Machine-learning estimates, not calculations

SrRuO3(010) on a BaTe3(001) substrate was studied in ML-estimated r²SCAN+rVV10 (remark: this method failed a lab check: work of separation), where its separation work equals 0.78 J m-2.
Within ML-estimated r²SCAN+rVV10, TiO2(110) [P4_2/mnm] on a NaRhO2(10-14) substrate is found to have a separation work of 0.87 J m-2.
Within ML-estimated r²SCAN+rVV10, CoGe(110) on a Mo2C(101) substrate is found to have a separation work of 4.19 J m-2.
KGa3(112) on a BaO(100) substrate was studied in ML-estimated r²SCAN+rVV10, where its separation work equals 0.68 J m-2.
Within ML-estimated r²SCAN+rVV10, LuIr2(111) on a Cd(0001) substrate is found to have a separation work of 2.54 J m-2.
Within ML-estimated r²SCAN+rVV10, Ba2ZrO4(001) on an InAs(110) substrate is found to have a separation work of 0.6 J m-2.
Fm-3m Na2Te(111) on R-3m Sb2Te3(0001) was studied in ML-estimated r²SCAN+rVV10, where its separation work equals 0.27 J m-2.
NiSi(001) on a CuBS2(101) substrate was studied in ML-estimated r²SCAN+rVV10 (remark: this method failed a lab check: work of separation), where its separation work equals 1.75 J m-2.
Within ML-estimated r²SCAN+rVV10, Cmc21 Ag5SbS4(110) on Fm-3m LiCl(100) is found to have a separation work of 0.2 J m-2.
CrB4(100) on a Pd7Se2(001) substrate was studied in ML-estimated r²SCAN+rVV10, where its separation work equals 4.06 J m-2.
Pd2Ge(11-21) on a TaO2(101) substrate was studied in ML-estimated r²SCAN+rVV10, where its separation work equals 2 J m-2.
Within ML-estimated r²SCAN+rVV10, Re(0001) on RuO2(100) (rutile structure) (remark: this method has passed no lab check, and failed one on pairs that react) is found to have an ideal work of separation (W_sep) of 3.71 J m-2.
Zr2Ni(101) on a Ni(110) substrate was studied in ML-estimated r²SCAN+rVV10, where its separation work equals 4.56 J m-2.
SrSb2O6(10-12) on a Cu2WS4(001) substrate was studied in ML-estimated r²SCAN+rVV10, where its separation work equals 0.3 J m-2.
Within ML-estimated r²SCAN+rVV10, ScB2(0001) on an Ir(111) substrate is found to have a separation work of 5.42 J m-2.
FePd(001) on an InF3(10-14) substrate was studied in ML-estimated r²SCAN+rVV10 (remark: this method failed a lab check: work of separation), where its separation work equals 2.44 J m-2.